monoclinic Y2Cu16Ta [No. 6] by ML-r2SCAN -> reflectivity for light of wavelength 450 nm 55.7 %
Ag9Ga2Sn [P4/mmm] by ML-r2SCAN -> ε2^inter(0.5 eV) 83
P-3m1 SnS2(0001)/Pm-3m SrTiO3(110) interface, lattice match 2 by ML-r2SCAN+rVV10 with HSE06 band edges -> ΔEc (SnS2 relative to SrTiO3) -1.18 eV
trigonal Ta7Nb2 [No. 164] by ML-r2SCAN -> elastic constant C13 155 GPa